Surrogate-model predictions (not simulated directly).

## MnNiAu (space group Imm2), (013) surface
ML-DFT-r2SCAN results
surface energy per unit area: 1.49 J/m^2